Properties predicted by machine learning

melt-quenched amorphous La₁₇.₂Si₁₆.₈Y₅.₁O₄₈N₁₂.₈; ML-DFT-HSE06 (remark: a learned potential made the glass); estimated bandgap with tail states 4.35 eV
hexagonal V₂PtN(10-10) (P6₃/mmc, No. 194); ML-DFT-r2SCAN; E_ads(H) from r2SCAN -0.76 eV
sodium chloride (110) deposited on yttrium oxyfluoride (01-12), coincidence cell 2; ML-r2SCAN+rVV10 (remark: this method failed a lab check); work of separation W_sep 0.55 J/m^2
monoclinic LiSc₂GeF₁₁ (P2₁/m, No. 11), scandium vacancy hopping, ion charge: 1, path: the easiest; ML-r2SCAN on a learned potential's paths; diffusion barrier 2.30 eV
melt-quenched amorphous silicon-selenium (34 at.% Si and 66 at.% Se); ML-r2SCAN+rVV10 (remark: a learned potential made the glass); energy of formation ΔE_f -0.38 eV per atom
aluminum phosphide/AlAs₀.₂₅P₀.₇₅, pseudomorphic on GaAs(110); ML-HSE06+SOC (remark: this method failed a lab check); band offset VBM(AlP) − VBM(AlAs₀.₂₅P₀.₇₅) -0.12 eV
Mg2TiO4 (Cmmm), O vacancy, in the growth that favours it most; ML-r2SCAN with HSE06 band edges (remark: further charges may be stable); defect formation energy at mid-gap -0.36 eV
monoclinic AgCu₂O₂(SO₄)₂ (C2/m, No. 12), V_O (q = 0), in the oxygen-rich limit; ML-DFT-r2SCAN; defect formation energy 0.65 eV
MgCrO4 (Cmcm), Co on Mg's site; ML-r2SCAN with HSE06 band edges (remark: further charges may be stable); (0/-) CTL above the VBM 3.72 eV
hexagonal InCa₂Mg₃ (P6₃/mmc, No. 194); ML-DFT-r2SCAN; estimated energy band gap 0.00 eV
monoclinic C₁₆H₁₂K₂O₆ (P2₁/c, No. 14), F_O; ML-r2SCAN+rVV10 with HSE06 band edges (remark: further charges may be stable); (+/0) CTL above the VBM 2.65 eV
orthorhombic Pt₃Te₂(111) (Cmcm, No. 63); ML-DFT-r2SCAN; specific surface energy 0.50 J/m^2